These calculated values have been blurred a little, so none is exact.

Next is the vacancy-vacancy pair (V(Si)–V(Ge)) in zinc-blende Si0.5Ge0.5 (ordered alloy structure) (remark: v_Ge–v_Si(0) can rearrange into a lower defect; v_Ge–v_Si can rearrange into a lower defect), where approximate HSE06 puts the ε(+/0) − Ev at -0.19 eV.
Density functional theory with approximate r2SCAN+rVV10 with HSE06 band edges puts the conduction-band offset (ZrO2 minus Ge2Sb2Te5) for a film of t-ZrO2(101) on Ge2Sb2Te5(0001) at about 1.9 eV.
Our approximate PBE0 estimate of the metastable ε(0/-) − Ev for the vacancy-sulfur pair (V(O)–S(O)) in baddeleyite-type HfO2 (remark: a level of S_O–v_O may be missing) is 5.68 eV.
Q: What is the approximate HSE06 ε(2+/0) − Ev for a native oxygen interstitial in ferroelectric orthorhombic HfO2 (remark: the host may rearrange around O_i(+2))? A: 0.96 eV.
